Approximate values from a learned model:

We ran ML-r2SCAN+rVV10 on the interface between Ir(111) and MoSi-terminated Mo$_{5}$Si$_{3}$(110) and found that its spacing is 1.9 Å.